These calculated values have been blurred a little, so none is exact

Crystal	System	Method	Remark	Transition level above valence band (+8/+4) [eV]
A-La2O3	N–N complex (NO–NO)	approximate DFT-HSE06	the host may rearrange around N_O–N_O(+8); N_O–N_O(+8) may not be converged; N_O–N_O(+4) may not be converged; a level of N_O–N_O may be missing	1